{"formula": "TaNb2Re", "sg": "Immm", "xc": "ML-r2SCAN", "vibrational free energy at 50 K [meV atom⁻¹]": 30.2}
{"formula": "AgIn2PS2", "sg": "I-4m2", "xc": "ML-r²SCAN+rVV10", "vibrational free energy at 50 K [meV atom⁻¹]": 32.6}
{"formula": "Sr2NbWN5", "sg": "Cmc21", "xc": "ML-r2SCAN", "vibrational free energy at 50 K [meV atom⁻¹]": 65.3}
{"formula": "SrSnO2Br", "sg": "Cmcm", "xc": "ML-r²SCAN+U", "vibrational free energy at 50 K [meV atom⁻¹]": 42.7}
{"formula": "La2VO4(NO3)", "sg": "P-1", "xc": "ML-r2SCAN", "vibrational free energy at 50 K [meV atom⁻¹]": 74.4}
{"formula": "NaGaCr2O4", "sg": "P21/m", "xc": "ML-r²SCAN+U", "vibrational free energy at 50 K [meV atom⁻¹]": 64.1}
{"formula": "Li2CuInS4", "sg": "I-4", "xc": "ML-r2SCAN", "vibrational free energy at 50 K [meV atom⁻¹]": 41.6}
{"formula": "Ge3H11C9N3O3", "sg": "P-1", "xc": "ML-r2SCAN", "vibrational free energy at 50 K [meV atom⁻¹]": 188.8}
{"formula": "KBeSb", "sg": "P63/mmc", "xc": "ML-r2SCAN", "vibrational free energy at 50 K [meV atom⁻¹]": 38.2}
{"formula": "Ba9AlGa4Sn2Bi3", "sg": "P4mm", "xc": "ML-r²SCAN+rVV10", "vibrational free energy at 50 K [meV atom⁻¹]": 14.9}
{"formula": "SrCaSn2Ge2O10", "sg": "P1", "xc": "ML-r2SCAN", "vibrational free energy at 50 K [meV atom⁻¹]": 68.4}
{"formula": "CaSmCuO3I", "sg": "P4/nmm", "xc": "ML-r2SCAN", "vibrational free energy at 50 K [meV atom⁻¹]": 46.5}